Estimates for ideal, clean interfaces

ML-estimated r2SCAN+rVV10 gives R-3 CaPtF6(01-12) on Fddd Ag2SeO4(001) a work of separation of 0.61 J/m².